zirconia/largely disordered PdTi interface by ML-r2SCAN (remark: a learned potential made the glass; this method failed a lab check) → effective work function 3.74 eV
largely disordered IrPb on amorphous SiO2 by ML-r2SCAN (remark: a learned potential made the glass; this method failed a lab check) → effective work function 3.83 eV
alumina/crystalline MoZrN₂ interface, with 2 interfacial O atoms per nm² by ML-r2SCAN (remark: a learned potential made the glass; this method failed a lab check) → effective work function 4.40 eV
largely disordered CdPt on amorphous ZrO2 by ML-r2SCAN (remark: a learned potential made the glass; this method failed a lab check) → effective work function 4.44 eV